Surrogate-model predictions

formula  method  work of separation [J/m²]
Pm-3m ScPt3(111) with a Fm-3m Pt(111) overlayer  estimated r2SCAN+rVV10  4.48